Estimated by a model fitted to DFT

| Formula | Functional | Work of separation [J/m²] |
|---|---|---|
| tetragonal Pd4Se(100) grown on rutile IrO2(101) | ML-r2SCAN+rVV10 | 2.17 |